In place of calculations or measurements, all entries below give a machine-learned model's estimate of what the named method would yield. Some random noise has been added.

For an interface between NbCrN and Si (001) containing Ga occupying one Si site (remark: an idealized interface), ML-predicted r2SCAN meta-GGA gives the best-site segregation energy (interface minus semiconductor interior) as -0.6 eV.
Result for amorphous La2O3 on Si (001) with an extra Li atom between lattice sites at the interface (remark: an idealized interface; a learned potential made the glass), ML-predicted r2SCAN meta-GGA level, segregation energy (dopant energy at the best interface site minus that inside the semiconductor): -1.86 eV.
The entry for Cu3Au (111)/Ni2Si (101) (Co2Si structure) with 2.1 B atoms per square nanometre between film and substrate (remark: this method has passed no lab check, and failed one on pairs that react) records the ML-predicted r2SCAN+rVV10 work of separation (relaxed separated slabs minus the joined interface, per unit area, with the impurity on its preferred side) as 3.09 J/m^2.
The ML-predicted r2SCAN+rVV10 functional places the interfacial work of separation (both surfaces relaxed, impurity retained by the one that binds it more strongly) for the interface between W (110) and TiC (110) (rock salt structure) containing a sheet density of 3.8e14 S atoms per cm² (remark: this method has passed no lab check, and failed one on pairs that react) at 2.6 J/m^2.
For the complex formed when Ru at an interstitial site joins the SV complex in diamond-cubic germanium (remark: all defects neutral), ML-predicted HSE06 hybrid DFT gives the stepwise interstitial binding energy as 3.6 eV.
For the best-site segregation energy for interstitial Pt placed at the Cu2As-on-Si (001) interface (remark: an idealized interface), the ML-predicted r2SCAN meta-GGA value is -0.9 eV.
This section concerns the Re-Al pair (Re(Mo)–Alᵢ) in 2H-molybdenum disulfide (P6₃/mmc), whose binding energy of the complex (neutral defects, energy released on pairing) in ML-predicted HSE06 hybrid DFT is 0.9 eV.
In this work, the film-substrate work of separation (including relaxation, with the impurity remaining on the surface where it is more stable) for the Bi (0001)/MgB-terminated MgB2 (10-14) (aluminium diboride structure) interface after the addition of 5.8 F atoms per square nanometre (remark: not checked against measurements) at the ML-predicted r2SCAN meta-GGA level is about 0.02 J/m^2.
We report the ML-predicted r2SCAN+rVV10 separation energy per unit area (after relaxation, impurity kept on the side that minimizes the energy) for the RuAl (110)/TaB (111) (CrB structure) interface after the addition of a sheet density of 8.8e14 B atoms per cm² (remark: this method has passed no lab check, and failed one on pairs that react) as 4.3 J/m^2.
For F on O's site next to Sb on Mg's site in MgO (Fm-3m), the association energy (positive if bound) for neutral pair from neutral constituents expected from ML-predicted HSE06 hybrid DFT is about 1.01 eV.
The ML-predicted HSE06 hybrid DFT data give the incremental binding energy (separate cluster and interstitial minus the combined complex, all neutral) for the S interstitial attached to a vacancy decorated with four C on adjacent substitutional sites in Si as 2.5 eV.
The short answer is that the ML-predicted r2SCAN meta-GGA solute segregation energy (energy with the dopant at its preferred interface site less that with it in the semiconductor) for the Al_Si substitutional defect at the junction of Hf5Ge3 (Mn5Si3 type) and SiGe (110) (remark: an idealized interface) is -0.9 eV.
